Machine-learning estimates, not calculations

Compound	Symmetry	Case	Method	Result
wurtzite GaN	P63mc	In occupying one Ga site adjacent to an extra Mn atom between lattice sites	ML-estimated HSE06	neutral binding energy 0.09 eV
diamond cubic Si	-	complex of Bi on the Si sublattice and a single Li interstitial at nearest-neighbour separation	ML-HSE06	binding energy of the neutral pair 0.18 eV
wurtzite AlN	-	N_Al substitutional defect immediately neighbouring one H atom in an interstitial position	ML-HSE06	defect-pair binding energy for N_Al(-1) + H_i(+1) → N_Al–H_i(0) 3.18 eV
α-quartz SiO2	-	one Te atom in place of a host O atom as a nearest neighbour of Cd at a site normally held by Si	ML-HSE06	binding energy (positive if they attract) (Fermi level at the valence band's top) 5.96 eV
zinc-blende AlAs	-	complex of interstitial F and the Sb_Al substitutional defect at nearest-neighbour separation	surrogate HSE06	fixed-charge binding energy (q = -1) 0.32 eV
β-Si3N4	-	empty Si lattice site in the first coordination shell of the Se-on-N substitution	ML-estimated HSE06	energy released by the reaction Se_N(+1) + v_Si(-4) → Se_N–v_Si(-3) 4.54 eV
zinc-blende ZnS	F-43m	Ti_Zn-Co_i complex	ML-predicted HSE06	binding energy in the neutral charge state 0.77 eV
monoclinic HfO2	P21/c	Ti at a site normally held by Hf and the Cu interstitial on neighbouring sites	ML-predicted HSE06	binding energy associated with Ti_Hf(-2) + Cu_i(-1) → Ti_Hf–Cu_i(-3) -0.08 eV
hafnon, HfSiO4	-	Mn at a site normally held by Si paired with Ta on the Hf sublattice at nearest-neighbour distance	estimated HSE06	pair binding energy at total charge -3 0.3 eV
In0.5Ga0.5As, with In and Ga in alternate (001) planes (the real alloy is mostly random)	-	Te_As-Zn_Ga pair	estimated HSE06	energy released by the reaction Te_As(+1) + Zn_Ga(-1) → Te_As–Zn_Ga(0) 0.44 eV
diamond-cubic Ge	Fd-3m	Cl on Ge's site next to Sr on Ge's site	ML-HSE06	binding energy for Cl_Ge(+1) + Sr_Ge(-1) → Cl_Ge–Sr_Ge(0) 2.5 eV
cubic Sc2O3	Ia-3	nearest-neighbour pair of the C-on-Sc substitution and Mg at a site normally held by Sc	estimated HSE06	binding energy for C_Sc(+2) + Mg_Sc(0) → C_Sc–Mg_Sc(+2) 0.85 eV
litharge-type SnO	-	complex of the N interstitial and Y occupying one Sn site at nearest-neighbour separation	ML-HSE06	association energy for Y_Sn(+1) + N_i(+1) → Y_Sn–N_i(+2) 0.15 eV
wurtzite BeO	P63mc	interstitial Cl next to interstitial F	estimated HSE06	complex binding energy with E_F at the valence band's top -0.21 eV
theta-Al2O3	C2/m	Sr at a site normally held by Al in the first coordination shell of substitutional W on the Al site	estimated HSE06	fixed-charge binding energy for Sr_Al(-1) + W_Al(-1) → Sr_Al–W_Al(-2) -0.19 eV
2H-WS2	P63/mmc	complex of Nb replacing a W atom and Ti substituting for W	ML-HSE06	binding energy (positive if they attract) (between neutral defects) -0.07 eV
tetragonal SrTiO3	-	Na on Sr's site next to interstitial C	ML-HSE06	binding energy (positive if they attract) (between neutral defects) 2.93 eV
m-ZrO2	-	nearest-neighbour configuration of substitutional Y on the Zr site and Mg at a site normally held by Zr	ML-estimated HSE06	equilibrium binding energy at the host's own trapped hole's level 0.72 eV
C	Fd-3m	fluorine at a carbon site beside boron at a carbon site	surrogate HSE06	binding energy (positive if they attract) (B_C(-1) + F_C(+2) → B_C–F_C(+1)) 4.2 eV
Cu2O	Pn-3m	Ca on Cu's site next to Li on Cu's site	surrogate HSE06	energy gain upon Ca_Cu(+1) + Li_Cu(0) → Ca_Cu–Li_Cu(+1) 0.27 eV
rutile TiO2	P42/mnm	substitutional Ba on the Ti site immediately neighbouring Y substituting for Ti	ML-HSE06	binding energy associated with Ba_Ti(+1) + Y_Ti(0) → Ba_Ti–Y_Ti(+1) 0.33 eV
bulk 2H-MoS2	-	nearest-neighbor pair of interstitial O and a Ni atom at an interstitial site	ML-estimated HSE06	binding energy of the neutral pair 0.18 eV
orthorhombic Si2N2O	-	B_Si-Be_i pair	ML-predicted HSE06	binding energy for B_Si(-1) + Be_i(0) → B_Si–Be_i(-1) 0.51 eV
4H-SiC	-	nearest-neighbour configuration of substitutional Ti on the Si site and the Be interstitial	ML-HSE06	binding energy associated with Ti_Si(-1) + Be_i(0) → Ti_Si–Be_i(-1) 0.97 eV